formula  functional  remark  energy of formation per atom [eV/atom]
amorphous Si10Ga6Te74Se10  ML-r2SCAN+D3  a learned potential made the glass  0.0
amorphous Ga₀.₅₅Mg₀.₄La₀.₀₅O₀.₉₉₄N₀.₂₀₄  ML-DFT-r2SCAN  a learned potential made the glass  -2.2
amorphous Si₀.₅Al₀.₅O₁.₆₂₂N₀.₀₈₅  ML-DFT-r2SCAN  a learned potential made the glass  -2.9
amorphous Al50Si38La12 oxynitride with 22% N  ML-DFT-r2SCAN  a learned potential made the glass  -2.7
amorphous Si90Sr5Ta5 oxynitride with 20% N  ML-DFT-r2SCAN  a learned potential made the glass  -2.5
amorphous 65.1SiO₂·20.5Ta₂O₅·14.5SrO  ML-DFT-r2SCAN  a learned potential made the glass  -3.0
amorphous Si₀.₆₉Sc₀.₂₄La₀.₀₇O₁.₂₇₄N₀.₃₈₁  ML-DFT-r2SCAN  a learned potential made the glass  -2.7
amorphous As83Ta17 oxide  ML-DFT-r2SCAN  a learned potential made the glass  -2.0
amorphous Si73La18Y9 oxide  ML-DFT-r2SCAN  a learned potential made the glass  -3.1
amorphous Si₉As₄₄Se₄₇  ML-r2SCAN+D3  a learned potential made the glass  -0.1
amorphous Ge₃₀As₈Se₆₂  ML-r2SCAN+D3  a learned potential made the glass  -0.1
amorphous Si54Ag46 oxide  ML-DFT-r2SCAN  a learned potential made the glass  -2.2